Formula & Space group & Theory & Remark & Predicted absorption onset relative to the band gap [eV] \\
\hline
KDy₅S₈ & P1̄ & ML-r2SCAN shifted to the HSE06 gap & 4f levels left out & 0.423 \\
RbNaAgSb & P2₁/m & ML-r2SCAN shifted to the HSE06 gap & - & 0.329 \\
Na2BiCrF8 & Cmmm & ML-r2SCAN+U shifted to the HSE06 gap & - & 0.680 \\
SbHS₂ & Pna2₁ & ML-r2SCAN+rVV10 shifted to the HSE06 gap & - & 0.170 \\
Sr₂LaNbO₆ & P3̄m1 & ML-r2SCAN shifted to the HSE06 gap & - & 0.412 \\
RbNaCeF₆ & C2 & ML-r2SCAN shifted to the HSE06 gap & - & 0.065 \\
Ta₂SeF₈ & P2/c & ML-r2SCAN+rVV10 shifted to the HSE06 gap & - & 0.030 \\
MgCd₂P₂ & P3̄m1 & ML-r2SCAN+rVV10 shifted to the HSE06 gap & - & 0.351 \\
Ti₃VO₈ & C222 & ML-r2SCAN+U shifted to the HSE06 gap & - & 0.247 \\
ordered Cs₀.₅Li₀.₅CrPbF₆ & Cmcm & ML-r2SCAN+U shifted to the HSE06 gap & - & 0.277 \\
KNaGe2Cl6 & R3 & ML-r2SCAN shifted to the HSE06 gap + SOC & - & 0.038 \\
cuspidine-type Gd₄Al₂O₉ & - & ML-r2SCAN shifted to the HSE06 gap & - & 0.128 \\
BaLuIO₆ & P312 & ML-r2SCAN+U shifted to the HSE06 gap & - & 0.684 \\
SrLaAgO₃ & Cmcm & ML-r2SCAN+rVV10 shifted to the HSE06 gap & - & 0.385 \\
LiInSiO₄ olivine & - & ML-r2SCAN shifted to the HSE06 gap & - & 0.500 \\
Li2MgPuS4 & P2/m & ML-r2SCAN shifted to the HSE06 gap & - & 0.214 \\
SrInP & P3m1 & ML-r2SCAN+rVV10 shifted to the HSE06 gap & - & 0.383 \\
Th₂AsWN₅ & P2₁ & ML-r2SCAN shifted to the HSE06 gap & - & 0.444 \\
SrCa3Hf9As4O32 & P63mc & ML-r2SCAN shifted to the HSE06 gap & - & 0.660 \\
Ca2Mg4AsP3 & P-3m1 & ML-r2SCAN+rVV10 shifted to the HSE06 gap & - & 0.936 \\
Sr₃P₄ & Fdd2 & ML-r2SCAN shifted to the HSE06 gap & - & 0.271 \\
Sc₂(SO₄)₃ & P2₁/c & ML-r2SCAN shifted to the HSE06 gap & - & 0.064 \\
Ni2Y2MgTi3O12 & P21/c & ML-r2SCAN shifted to the HSE06 gap & - & 0.172 \\
NdTaO₄ & Fmm2 & ML-r2SCAN shifted to the HSE06 gap & 4f levels left out & 0.339 \\
PbBa(BO3)2 & R-3 & ML-r2SCAN shifted to the HSE06 gap & - & 0.533 \\
YAgOTe & P4/nmm & ML-r2SCAN shifted to the HSE06 gap & - & 0.112 \\
TiO(SO₃) & P2₁/c & ML-r2SCAN+U shifted to the HSE06 gap & - & 0.094 \\
CeTeCl & P2₁/c & ML-r2SCAN+rVV10 shifted to the HSE06 gap & - & 0.089 \\
MnReBr₃Cl₃ & P2₁ & ML-r2SCAN+rVV10 shifted to the HSE06 gap & - & 0.067 \\
C6H16Cl4InN2 & P21/m & ML-r2SCAN+rVV10 shifted to the HSE06 gap & - & 0.110 \\
C₆H₈Br₄O₆S₂ & C2/c & ML-r2SCAN+rVV10 shifted to the HSE06 gap & - & 0.097 \\
La₂(SO₄)₃ & P2₁/c & ML-r2SCAN shifted to the HSE06 gap & - & 0.052 \\